Output of a DFT surrogate for materials that may not exist

Q: What does ML-r2SCAN give for orthorhombic SrLa2Zn10 intermetallic (Fmmm)?
A: The reflectance (650 nm) is 64.2 %.

Q: What does ML-r²SCAN+U give for trigonal TlPuF6 (thallium plutonium fluoride) (P-31c)?
A: The magnetic moment is 0.340 μB/atom.

Q: What does ML-r²SCAN+U give for monoclinic Co2PdO5 (cobalt palladium oxide) (C2/c) (300 K)?
A: The median lifetime (heat carriers) is 20.6 ps.

Q: What does ML-r2SCAN give for hexagonal GaRhO3 (gallium rhodium oxide) (P6_3/mmc)?
A: The bulk over shear modulus is 2.45.

Task: estimate the ML-r2SCAN result for monoclinic Bi2NbO5 (bismuth niobium oxide) (P2).
Answer: predicted least direct gap slope with log volume 1.24 eV

Task: estimate the ML-r²SCAN+rVV10 result for orthorhombic PtRb2BrCl3 (Amm2).
Answer: predicted gap slope with log volume 1.01 eV

Task: estimate the ML-r²SCAN+rVV10 result for Mo3Ga(100) grown on BaHI(001).
Answer: shortest distance across 2.86 Å

Task: estimate the ML-r2SCAN result for orthorhombic Co5Zn2Sb (cobalt zinc antimonide) (Fmm2).
Answer: interband ε2 (1.5 eV) 27.8

Task: estimate the ML-r2SCAN result for rhombohedral Ba2AgPd6Si (barium silver palladium silicide) (R-3m).
Answer: least unscreened plasma energy over polarisations 2.49 eV

Q: What does ML-r²SCAN+rVV10 shifted to the HSE06 gap give for C11H13N2O5PZn (P21)?
A: The birefringence at 589 nm is 0.213.

Task: estimate the ML-r²SCAN+rVV10 result for the Cd(0001)/GeO2(110) (rutile structure) interface (remark: this method failed a lab check).
Answer: contact angle 25 degrees

Task: estimate the ML-r2SCAN result for orthorhombic Y2Pd2In intermetallic (Immm).
Answer: permittivity at 633 nm (ε2) 12.8

Task: estimate the ML-r2SCAN result for orthorhombic CaMgC2 (calcium magnesium carbide) (Amm2).
Answer: hydrostatic bulk modulus 70 GPa

Q: What does ML-r2SCAN give for rhombohedral TaCo3Si4Ru6 (R3m)?
A: The plasmonic quality −ε1/ε2 at 633 nm is 0.00.

Q: What does ML-r2SCAN give for Zr3Sc3Ni2Rh2 (P63/mmc)?
A: The mean interband ε2 from 800 to 2500 nm is 42.5.

Task: estimate the ML-r2SCAN result for tetragonal MnFe3Co4 intermetallic (P4/mmm).
Answer: vibrational free energy (600 K) -90 meV/atom

Q: What does ML-r2SCAN give for trigonal Pt8IrSn7Zr42Hf2 (P-3)?
A: The absorption of a small sphere in water (700 to 1350 nm) is 4.32 μm²/μm³.

Task: estimate the ML-r²SCAN shifted to the HSE06 gap result for rhombohedral NaScOSe (R-3m).
Answer: refractive index at 589 nm (across c) 2.38

Q: What does ML-r2SCAN give for orthorhombic SrCaZnTe3 (strontium calcium zinc telluride) (Pnma)?
A: The magnetic moment is 0.000 μB/atom.

Task: estimate the ML-r²SCAN+rVV10 and r²SCAN result for Ga3HfF7 (P1).
Answer: electron Frohlich coupling 4.6

Task: estimate the ML-r2SCAN result for orthorhombic Ba8Mo8O33 (Fmm2).
Answer: electron density of states mass 9.3 m_e

Task: estimate the ML-r2SCAN result for rhombohedral NiMgC2O6 (R-3c) (300 K).
Answer: isochoric heat capacity 2.70 MJ/(m³ K)

Q: What does ML-r2SCAN give for tetragonal RbAgZnS2 (rubidium silver zinc sulfide) (I-4m2)?
A: The electron mass (along c) is 0.29 m_e.

Task: estimate the ML-r²SCAN+rVV10 result for rhombohedral Bi2OSe2 (R3m) (300 K).
Answer: lattice thermal conductivity in 100 nm grains 1.23 W/(m K)

Task: estimate the ML-r2SCAN result for CrIrPt2 (P4/mmm).
Answer: rms Fermi velocity 4.55 ×10⁵ m/s

Task: estimate the ML-r²SCAN+rVV10 shifted to the HSE06 gap result for monoclinic C13H13PaB3O3 (P2_1).
Answer: Abbe number 16.2

Task: estimate the ML-r2SCAN result for Y2RuIrAl (Imm2).
Answer: states at Fermi level 0.524 per eV per atom

Q: What does ML-r2SCAN give for Pt4Cu (C2221)?
A: The absorption of a small sphere in water (400 to 700 nm) is 12.6 μm²/μm³.

Q: What does ML-r²SCAN+rVV10 give for monoclinic SnZrS6 (tin zirconium sulfide) (Pm)?
A: The vibrational free energy (50 K) is 40.1 meV/atom.

Q: What does ML-HSE06 give for rhombohedral TiK2TeO6 (R3)?
A: The predicted least direct gap with spin-orbit coupling is 4.30 eV.

Task: estimate the ML-r²SCAN+rVV10 result for amorphous Pd oxynitride with 30% N (remark: a learned potential made the glass).
Answer: mean bond length 2.180 Å

Q: What does ML-r²SCAN+rVV10 give for rhombohedral In3O4 (indium oxide) (R-3m) (remark: probably metallic, and in good metals electrons carry most of the heat)?
A: The minimum lattice thermal conductivity is 0.95 W/(m K).